# Learned estimates of DFT results for known or invented materials

1. monoclinic Ca3Cu3(PO4)4 [P21/c]: ML-r2SCAN and HSE06 static k value 8.8
2. tetragonal CrMgGe2O6 [P4/nnc]: ML-r2SCAN+U, with HSE06's ε∞ static k value 8.5
3. tetragonal tungsten dinitride [I4]: ML-DFT (r2SCAN) static k value 20.3
4. orthorhombic Hg5Mn7Se12 [Ama2]: ML-r2SCANh static k value 12.3
5. orthorhombic Sc3Zn2InO8 [Pbcn]: ML-DFT (r2SCAN) static k value 14.6
6. triclinic GaNdO3 [P1]: ML-r2SCAN+U and HSE06 static k value 19.2
7. Li3SrGaSe4 [Pnma]: ML-r2SCAN and r2SCAN+rVV10 static k value 10.9
8. monoclinic K3Be4AgF12 [C2/c]: ML-DFT (r2SCAN) static k value 6.20
9. monoclinic Be3SnHg7Te9S3 [Cc]: ML-DFT (r2SCAN) static k value 19.6
10. Ba2CrWO6 [C2/c]: ML-r2SCAN+U static k value 23.0
11. YScMoO6 [P-31c]: ML-DFT (r2SCAN) static k value 44.1
12. orthorhombic AlCd6In3Te12 [Imm2]: ML-r2SCAN and r2SCAN+rVV10 static k value 11.1
13. HgSbF7 [Pnma]: ML-r2SCAN and r2SCAN+rVV10 static k value 7.1
14. cubic CaMgAs4 [F-43m]: ML-r2SCAN and r2SCAN+rVV10 static k value 17.5
15. orthorhombic Ca3Al2As4 [Pnnm]: ML-r2SCAN and r2SCAN+rVV10 static k value 15.2
16. monoclinic LaPbSe2 [P21/c]: ML-DFT (r2SCAN) static k value 31.9
17. monoclinic PbGe2O6 [C2/m]: ML-DFT (r2SCAN) static k value 14.7
18. C6H6BBrO2 [P-1]: ML-DFT (r2SCAN) static k value 3.77
19. tetragonal Ba8HfSn7O24 [I4/mmm]: ML-DFT (r2SCAN) static k value 20.8
20. monoclinic BaAg2SnSe2S2 [C2]: ML-r2SCAN and r2SCAN+rVV10 static k value 12.5
21. orthorhombic BaRu2O4 [Pmmn]: ML-DFT (r2SCAN) static k value 14.4
22. monoclinic Li2NiBr4 [P21/c]: ML-r2SCAN+U+rVV10 and HSE06 static k value 8.3
23. trigonal NiWTeO6 [P-31c]: ML-r2SCAN+U and HSE06 static k value 39.2
24. monoclinic Mg4Hf3TiO12 [Pm]: ML-hybrid DFT (HSE06) static k value 23.4